Learned estimates of DFT results for real and hypothetical materials:

With ML-DFT (r2SCAN), we obtain for the (010) surface of VMn3 (Immm) a work function of 4.4 eV.
Calculations on Sn5Pd3Na2 (Pnma, No. 62) with ML-DFT (r2SCAN) yield a predicted band gap of 0.0 eV.
With ML-r2SCAN+rVV10, we obtain for TlBr(100) [Pm-3m] deposited on ZrSe2(0001) [P-3m1] (remark: this method failed a lab check) a work of separation of 0.2 J/m².
Calculations on SiO2/HfO2 (amorphous, oxide dipole layer with Be/Ce = 50/50) with ML-DFT (r2SCAN) (remark: a learned potential made the glass; this method failed a lab check; the HfO2 is largely crystalline) yield a threshold shift of -0.32 V.